Estimated by a model fitted to DFT

Task: estimate the ML-r2SCAN+rVV10 result for ZrSi(010) with a Bi2Ir2O7(100) overlayer.
Answer: W_sep 1.98 J m-2

Task: estimate the ML-r2SCAN+rVV10 result for P6422 TaSi2(0001) on Pm-3m ErMg(110).
Answer: W_sep 3.01 J m-2